These calculated values have been blurred a little, so none is exact

o-hafnium(IV) oxide (space group Pca2$_1$, No. 29), Sc$_{Hf}$-N$_{O}$ associate | approximate HSE | pair binding energy (N$_{O}$[2+] + Sc$_{Hf}$[-] → (N$_{O}$–Sc$_{Hf}$)[+], positive means attraction) 0.94 eV